Approximate values from a learned model for known or invented materials:

| Crystal | Symmetry | System | Theory | Remark | Result |
|---|---|---|---|---|---|
| TiS2–1L PbI2 interface | - | - | ML-r2SCAN+rVV10 | - | energy per unit area to separate the interface into unrelaxed slabs 0.20 J m⁻² |
| CaCd2Sb2 | P-3m1 | - | ML-r2SCAN, without spin-orbit coupling, over all directions | - | effective mass of electrons 0.163 m0 |
| BaZrO3/AgTaO3 heterostructure on a (001) PrScO3 substrate | - | - | an ML model of a dielectric-dependent hybrid+SOC | this method failed a lab check | hole barrier from BaZrO3 into AgTaO3 -0.90 eV |
| Ba2Ga2CuAu3Se10 | P-1, triclinic | neutral v(Se) center, Se-rich | ML-r2SCAN+rVV10 | - | defect formation energy 1.08 eV |